formula & symmetry & system & method & remark & result \\
\hline
Fm-3m Li3Sb(110) on Fm-3m NaI(100) & - & - & ML-r2SCAN+rVV10 & this method failed a lab check & ideal work of separation (W$_{sep}$) 0.4 J/m² \\
TaRhP & P$\bar{6}$2m, No. 189 & - & ML-DFT (PBEsol) & - & predicted energy band gap 0.0 eV \\
Au & - & Ba as a dilute alloying solute & ML-r2SCAN meta-GGA & - & solution energy E$_{sol}$ (elemental solute reference) -0.3 eV \\
In10As6Se3S3 & P-1 & (010) surface & ML-r2SCAN+rVV10 & - & γ$_{surf}$ 0.5 J/m² \\
Sr$_{2}$VO(PO$_{4}$)$_{2}$ & P2$_{1}$/c, No. 14 & - & ML-r2SCAN+U & - & valence-band hole effective mass 17 m_e \\
hafnium silicate–Tc$_{3}$Mg interface, with 4.5 O/nm² at the interface & - & - & ML-r2SCAN meta-GGA & a learned potential made the glass & work of separation with slabs frozen at the interface geometry 2.2 J/m² \\
Be$_{4}$Zn$_{4}$B$_{2}$O$_{11}$ & C2/c, No. 15 & - & ML-r2SCAN meta-GGA & - & CBM effective mass 0.5 m_e \\
Sc$_{12}$Ge$_{4}$Te$_{2}$P$_{3}$N$_{3}$ & R3, No. 146 & - & ML-r2SCAN meta-GGA & - & enthalpy of formation -1.4 eV atom⁻¹ \\
Cu(111) on ZrO2(111) (baddeleyite structure) & - & - & ML-r2SCAN+rVV10 with HSE06 band edges & - & n-type Schottky barrier height 1.4 eV \\
β-Al1.5Ga0.5O3/β-Al0.75Ga1.25O3 on β-Ga2O3(−201) & - & - & an ML model of a dielectric-dependent hybrid + SOC & this method failed a lab check & valence band offset (β-Al$_{1.5}$Ga$_{0.5}$O$_{3}$ relative to β-Al$_{0.75}$Ga$_{1.25}$O$_{3}$) -0.2 eV \\
rubidium tetrafluoroaluminate (100) (P4/mbm)/iridium triphosphide (100) (Im$\bar{3}$) interface & - & - & ML-r2SCAN+rVV10 with HSE06 band edges & - & valence band offset (RbAlF$_{4}$ relative to IrP$_{3}$) -5.3 eV \\
film of V$_{3}$Pt on diamond(110) & - & - & ML-r2SCAN meta-GGA & - & γ$_{int}$ 3.4 J/m² \\